Values estimated by a neural network for possibly hypothetical materials (not first-principles results):

[ML-hybrid DFT (HSE06)] V5O6(BO3) (Cmc21): estimated band gap = 2.42 eV
[ML-DFT (r2SCAN)] BaLaAl (Cmcm): plasma frequency = 2.13 eV
[ML-DFT (r2SCAN)] BaAu2Ag2 (Pnma), (113) surface: work function = 3.40 eV
[ML-r²SCAN+rVV10] LiZn2Ge (Fm-3m), (100) surface plane: work function = 3.89 eV
[ML-HSE06 + spin-orbit coupling] AlAs1−xSbx (x = 0.4375)/InxGa1−xSb (x = 0.125), coherently strained to (110)-oriented Hg0.5Cd0.5S (remark: this method failed a lab check): hole barrier from the first layer into the second = -0.99 eV
[ML-DD-RSH-CAM] BaF2 (barium fluoride) (Pnma), H at an interstitial site (remark: further charges may be stable): transition level above valence band (+1/0) = 7.76 eV
[ML-HSE06 + spin-orbit coupling] ZnSe1−xTex (x = 0.9375)/Hg0.125Zn0.875Se0.1875Te0.8125, coherently strained to (001)-oriented GaSb (remark: this method failed a lab check): electron barrier from the first layer into the second = -0.41 eV
[ML-r²SCAN+rVV10] LiCdAlTe3 (P-1): static dielectric constant = 8.7
[ML-r²SCAN+rVV10] amorphous Al57W28La15 oxide (remark: a learned potential made the glass): density = 4.98 g/cm³
[ML-DFT (r2SCAN)] crystalline V3NbC4/a-ZrO2 gate stack (remark: a learned potential made the glass): unrelaxed work of separation = 1.39 J/m²
[ML-r²SCAN+rVV10] non-crystalline 61.5HfO2–14.7Lu2O3–13.5La2O3–10.3SiO2 (mol%) (remark: a learned potential made the glass): density = 8.15 g/cm³
[ML-HSE06 + spin-orbit coupling] Ge/CdSe0.8125S0.1875 on Ge(001) (remark: this method failed a lab check): hole barrier from the first layer into the second = 1.23 eV
[ML-DFT (r2SCAN)] LiMgIrH6 (P-31c), temperature: 300: mean lattice thermal conductivity with one isotope of each element at 300 K by the Boltzmann equation in r2SCAN = 4.8 W/(m K)
[ML-DFT (r2SCAN)] CaIn2GaFe10Si2B3 (P3m1): mean linear thermal expansion at 300 K = 11.3 ppm/K
[ML-DFT (r2SCAN)] RhScO3 (R-3c), (10-14) surface plane, from the bulk band edges: ionization energy = 5.52 eV
[ML-hybrid DFT (HSE06)] BaS2 (C2/c), F on S's site (remark: further charges may be stable): transition level above valence band (+1/0) = 0.96 eV
[ML-DD-r²SCANH with spin-orbit coupling] Ag2BaSn2Te4 (R-3m): estimated band gap = 0.95 eV
[ML-r²SCAN+rVV10] 2L-GaSeTe (remark: this method failed a lab check): work of separation = 0.277 J/m²
[ML-DFT (r2SCAN)] largely disordered AlHf/a-Al2O3 gate stack (remark: a learned potential made the glass): unrelaxed work of separation = 2.97 J/m²
[ML-r²SCAN+U] α-SrCr2O4: mean linear thermal expansion at 300 K = 6.8 ppm/K
[ML-G0W0 with spin-orbit coupling] LaY2S3(SH)Se (R-3m): estimated band gap = 3.25 eV
[ML-r²SCAN, quasi-harmonic to first order] Si2NiBe (P4/nmm): mean linear thermal expansion at 300 K by r2SCAN = 9.4 10⁻⁶/K
[ML-r²SCAN+rVV10] non-crystalline 46.6Nb2O5–17.2Ta2O5–27.6SiO2–8.6Bi2O3 (mol%) (remark: a learned potential made the glass): formation energy = -2.79 eV/atom
[an ML model of the study of adsorption in HSE06+D4 (starting from r²SCAN's structures)] CaNi35Zn22Ge6 (Cmmm), (001) surface plane: adsorption energy of H by HSE06+D4 = -0.88 eV